Approximate values: calculated results with some random noise added.

Within approximate DFT (r2SCAN), the partitioning energy (bulk Si0.5Ge0.5 minus bulk Si) for Si0.5Ge0.5 on (111) Si with N substitution for either Ge or Si at the interface (1.95 × 10¹⁴ atoms per square centimeter) (remark: another sort of site lies lower; the alloy is an ordered stand-in) comes to about 0.16 eV.
Using approximate DFT (r2SCAN), we find that the partitioning energy (bulk Si0.5Ge0.5 minus bulk Ge) for Pb in place of Ge or Si at the interface of Si0.5Ge0.5 on Ge(001) (1.55×10¹⁴ per cm²) (remark: the alloy is an ordered stand-in) is 0.10 eV.
Estimated partitioning energy (bulk Si0.5Ge0.5 minus bulk Si) for Si0.5Ge0.5 on (001) Si with P substitution for either Ge or Si at the interface (1.69 × 10¹⁴ atoms per square centimeter) (remark: the alloy is an ordered stand-in) (approximate hybrid DFT (HSE06)): about 0.01 eV.
Checked the approximate DFT (r2SCAN) ΔE for solute transfer (bulk In0.5Ga0.5As → bulk In0.5Al0.5As) for N in place of As at the interface of In0.5Al0.5As on In0.5Ga0.5As(001) (1.44×10¹⁴ per cm²) and got about -0.53 eV.
As for Si0.75Ge0.25 on (001) Si with Be substitution for either Ge or Si at the interface (1.69 × 10¹⁴ atoms per square centimeter) (remark: the alloy is an ordered stand-in), the partitioning energy (bulk Si0.75Ge0.25 minus bulk Si) with approximate hybrid DFT (HSE06) comes out at -0.37 eV.
Approximate hybrid DFT (HSE06) puts the ΔE for solute transfer (bulk GaAs → bulk AlAs) for beryllium substituted for aluminum or gallium at the interface between AlAs and the GaAs(001) substrate (1.56 × 10¹⁴ atoms per square centimeter) at about 0.5 eV.
Using approximate DFT (r2SCAN), we find that the E(impurity in Ge) − E(impurity in Si) for P in place of Ge or Si at the interface of Ge on Si(111) (1.95×10¹⁴ per cm²) is about 0.39 eV.
Going by approximate hybrid DFT (HSE06), the partitioning energy (bulk Si0.5Ge0.5 minus bulk Si) for Cl_i at the Si0.5Ge0.5/Si(110) heterointerface (1.19 × 10¹⁴ atoms per square centimeter) (remark: the alloy is an ordered stand-in) should be -0.19 eV.
The approximate DFT (r2SCAN) ΔE for solute transfer (bulk GaAs → bulk Al0.5Ga0.5As) for Al0.5Ga0.5As on (001) GaAs with Te substitution for As at the interface (1.56 × 10¹⁴ atoms per square centimeter) is about 0.0 eV.
For sulfur substituted for arsenic or phosphorus at the interface between In0.5Ga0.5P and the GaAs(001) substrate (1.56 × 10¹⁴ atoms per square centimeter), the approximate hybrid DFT (HSE06) ΔE for solute transfer (bulk GaAs → bulk In0.5Ga0.5P) is -0.2 eV.
For a system consisting of Te in place of As at the interface of Al0.5Ga0.5As on GaAs(001) (1.56×10¹⁴ per cm²), the approximate hybrid DFT (HSE06) ΔE for solute transfer (bulk GaAs → bulk Al0.5Ga0.5As) is about 0.05 eV.
Entry for selenium substituted for arsenic or phosphorus at the interface between In0.5Ga0.5P and the GaAs(001) substrate (1.56 × 10¹⁴ atoms per square centimeter): approximate DFT (r2SCAN) ΔE for solute transfer (bulk GaAs → bulk In0.5Ga0.5P) = -0.10 eV.
For AlN on (0001) GaN with P substitution for N at the interface (2.85 × 10¹⁴ atoms per square centimeter), the approximate hybrid DFT (HSE06) ΔE for solute transfer (bulk GaN → bulk AlN) is 1.44 eV.
Within the approximate hybrid DFT (HSE06) approximation, the partitioning energy (bulk Si0.75Ge0.25 minus bulk Si) for Si0.75Ge0.25 on (001) Si with Be substitution for either Ge or Si at the interface (1.69 × 10¹⁴ atoms per square centimeter) (remark: the alloy is an ordered stand-in) takes the value about -0.32 eV.
This section concerns indium substituted for aluminum or gallium at the interface between Al0.25Ga0.75As and the GaAs(001) substrate (1.56 × 10¹⁴ atoms per square centimeter), whose ΔE for solute transfer (bulk GaAs → bulk Al0.25Ga0.75As) in approximate hybrid DFT (HSE06) is about 0.0 eV.
Approximate DFT (r2SCAN) predicts the E(impurity in Ge) − E(impurity in Si) for Sb in place of Ge or Si at the interface of Ge on Si(110) (1.59×10¹⁴ per cm²) to be about -0.12 eV.
Checked the approximate hybrid DFT (HSE06) ΔE for solute transfer (bulk GaAs → bulk Al0.5Ga0.5As) for interstitial H at the Al0.5Ga0.5As/GaAs(001) interface (1.56 × 10¹⁴ atoms per square centimeter) and got -0.18 eV.
